Surrogate-model predictions

CoB(001) deposited on YNi₂(100); surrogate r2SCAN+rVV10; work per unit area to separate the interface into two free surfaces 4.1 J/m^2
TlBr(100) deposited on Cu₂HgGeS₄(001); surrogate r2SCAN+rVV10; work per unit area to separate the interface into two free surfaces 0.3 J/m^2
tetragonal YSi₂(001) deposited on As₂Te₃(100); surrogate r2SCAN+rVV10 (remark: this method failed a lab check: work of separation); work per unit area to separate the interface into two free surfaces 0.5 J/m^2
Ir(001) on Pd2Si(11−21) (Fe2P structure); surrogate r2SCAN+rVV10 (remark: this method has passed no lab check, and failed one on pairs that react); reversible work per unit area to separate the interface into two free surfaces 4.3 J/m^2